- Zr7ScPd4Se17 in P21/c: ML-r²SCAN ε_2 at 633 nm 10.0